Estimates from a network trained on simulations.

- VAl$_{3}$C$_{3}$ in P2/m: ML-r²SCAN electron-phonon resistivity at 300 K 57 uOhm cm